Calculated results with some random noise added

zinc-blende GaAs (F-43m), Mg on Ga's site next to a vacancy of As
functional: approximate HSE06 hybrid DFT
remark: v_As can rearrange into a lower defect
E_bind ((Mg_Ga-V_As)′′ formed from Mg_Ga′ + V_As′, energy released on pairing): 0.49 eV

wurtzite GaN (P63mc, #186), As_N-Be_i complex
functional: approximate HSE06 hybrid DFT
remark: the host may rearrange around As_N–Be_i(0)
E_bind (neutral defects, energy released on pairing): 0.25 eV

HfO2 (Pca21), N on O's site next to Si on Hf's site
functional: approximate HSE06 hybrid DFT
E_bind ((N_O-Si_Hf)^••• formed from N_O^••• + Si_Hf^×, energy released on pairing): 2.15 eV

cubic Y2O3, Si_Y-V_Y complex
functional: approximate HSE06 hybrid DFT
remark: the host may rearrange around Si_Y–v_Y(0)
E_bind (neutral defects, energy released on pairing): 4.35 eV

c-Si, B_Si-V_Si complex
functional: approximate HSE06 hybrid DFT
E_bind (Fermi level at the valence band maximum, energy released on pairing): 1.05 eV

HfZrO4 (Pc), Mg on Hf's site next to Ta on Hf's site, an ordered alloy
functional: approximate HSE06 hybrid DFT
remark: some electrons of Mg_Hf–Ta_Hf(-5) may be the host's own; Mg_Hf–Ta_Hf(-5) may not be converged; some electrons of Ta_Hf(-3) may be the host's own
E_bind ((Mg_Hf-Ta_Hf)′′′′′ formed from Mg_Hf′′ + Ta_Hf′′′, energy released on pairing): -0.77 eV

beta-Ga2O3 (C2/m, #12), S_O-V_Ga complex
functional: approximate HSE06 hybrid DFT
remark: S_O–v_Ga(+3) can rearrange into a lower defect; S_O–v_Ga can rearrange into a lower defect; the host may rearrange around v_Ga(-2); v_Ga can rearrange into a lower defect
E_bind (Fermi level in the middle of the gap, energy released on pairing): 4.72 eV

c-In2O3, C_O-Hf_In complex
functional: approximate HSE06 hybrid DFT
E_bind (neutral defects, energy released on pairing): 0.12 eV

α-quartz SiO2 (P3221), B on Si's site next to C on Si's site
functional: approximate HSE06 hybrid DFT
E_bind ((B_Si-C_Si)′ formed from B_Si′ + C_Si^×, energy released on pairing): -0.39 eV

4H-SiC, Al_Si-B_Si complex
functional: approximate HSE06 hybrid DFT
E_bind ((Al_Si-B_Si)^× formed from Al_Si^× + B_Si^×, energy released on pairing): 0.28 eV

cubic BN (F-43m, #216), O_N-Si_B complex
functional: approximate HSE06 hybrid DFT
E_bind ((O_N-Si_B)^•• formed from O_N^• + Si_B^•, energy released on pairing): -0.8 eV

HfSiO4 (I41/amd), Si on Hf's site next to Si on Hf's site
functional: approximate HSE06 hybrid DFT
E_bind ((Si_Hf-Si_Hf)^•• formed from Si_Hf^• + Si_Hf^•, energy released on pairing): 1.66 eV

2H-MoS2 (P63/mmc), W on Mo's site next to a vacancy of S
functional: approximate HSE06 hybrid DFT
E_bind (Fermi level at the conduction band minimum, energy released on pairing): -0.29 eV

wurtzite AlN (P63mc), Be on Al's site next to a vacancy of Al
functional: approximate HSE06 hybrid DFT
remark: Be_Al–v_Al(-4) may not be converged; Be_Al–v_Al can rearrange into a lower defect; v_Al can rearrange into a lower defect
E_bind (Fermi level at the conduction band minimum, energy released on pairing): -1.41 eV

monoclinic InGaZnO4 (P2/m, #10), N_O-V_Ga complex, ordered alloy structure
functional: approximate HSE06 hybrid DFT
remark: the host may rearrange around N_O–v_Ga(0); the host may rearrange around v_Ga(0); v_Ga can rearrange into a lower defect
E_bind ((N_O-V_Ga)^× formed from N_O^× + V_Ga^×, energy released on pairing): 3.24 eV

monoclinic ZrO2 (P21/c), Hf on Zr's site next to Ti on Zr's site
functional: approximate HSE06 hybrid DFT
E_bind (neutral defects, energy released on pairing): -0.16 eV

2H-WSe2 (P63/mmc), Cl on Se's site next to a vacancy of Se
functional: approximate HSE06 hybrid DFT
E_bind ((Cl_Se-V_Se)′ formed from Cl_Se^× + V_Se′, energy released on pairing): 0.61 eV

alpha-Al2O3 (R-3c, #167), C_Al-Mg_Al complex
functional: approximate HSE06 hybrid DFT
E_bind ((C_Al-Mg_Al)^× formed from C_Al^• + Mg_Al′, energy released on pairing): 1.24 eV

rutile SnO2, F_O-N_O complex
functional: approximate HSE06 hybrid DFT
remark: F_O–N_O(+5) may not be converged; the host may rearrange around F_O–N_O(+5); N_O(+4) may not be converged; the host may rearrange around N_O(+4)
E_bind ((F_O-N_O)^••••• formed from F_O^• + N_O^••••, energy released on pairing): -1.39 eV

Ge-I, Al_Ge-In_Ge complex
functional: approximate HSE06 hybrid DFT
E_bind (Fermi level at the conduction band minimum, energy released on pairing): -0.73 eV

cubic MgO (Fm-3m, #225), Na_Mg-Ti_Mg complex
functional: approximate HSE06 hybrid DFT
E_bind ((Na_Mg-Ti_Mg)^× formed from Na_Mg′ + Ti_Mg^•, energy released on pairing): 0.67 eV